Approximate values from a learned model for known or invented materials (not calculations).

Formula & Symmetry & Theory & Result \\
\hline
FeMnSe & F-43m & ML-r2SCAN+rVV10 & bulk modulus B0 83 GPa \\
AgRuSn & C2/m & ML-r2SCAN+rVV10 & shear modulus 45.4 GPa \\
arsenene monolayer/Pd (100) & - & ML-r2SCAN+rVV10 & work per unit area to rigidly separate the interface 2.19 J/m^2 \\
C₂₄H₁₈CuN₈O₂ & P-1 & ML-r2SCAN meta-GGA & electronic dielectric constant 3.09 \\